At the ML-r2SCAN with hybrid band edges level, a-Zr₀.₈Si₀.₂O₂/InAlAs₂ (remark: a learned potential made the glass; this method failed a lab check) shows an electron barrier of 1.57 eV. At the ML-r2SCAN with hybrid band edges level, amorphous Ga0.9Hf0.1O1.33N0.15 on InP (remark: a learned potential made the glass; this method failed a lab check) shows an electron barrier of 0.76 eV. At the ML-r2SCAN with hybrid band edges level, a-Pr₀.₆Zr₀.₄O₁.₄₆N₀.₁₆/GaN (remark: a learned potential made the glass; this method failed a lab check; 4f levels left out) shows an electron barrier of 1.45 eV. At the ML-r2SCAN with hybrid band edges level, amorphous Al0.9Si0.1O1.55 on InGaAs2 (remark: a learned potential made the glass; this method failed a lab check) shows an electron barrier of 3.26 eV. According to ML-r2SCAN with hybrid band edges, a-In₀.₅Ti₀.₅O₁.₅N₀.₁₇/GaN (remark: a learned potential made the glass; this method failed a lab check) has an electron barrier of 0.00 eV. According to ML-r2SCAN with hybrid band edges, amorphous Al0.6La0.4O1.5 on monolayer WSe2 (remark: a learned potential made the glass; this method failed a lab check) has an electron barrier of 2.40 eV. According to ML-r2SCAN with hybrid band edges, amorphous Nb1O1.52N0.65 on InAs (remark: a learned potential made the glass; this method failed a lab check) has an electron barrier of 1.53 eV. According to ML-r2SCAN with hybrid band edges, a-N₀.₈Zr₀.₂O₂.₄/4H-SiC (remark: a learned potential made the glass; this method failed a lab check) has an electron barrier of 1.66 eV.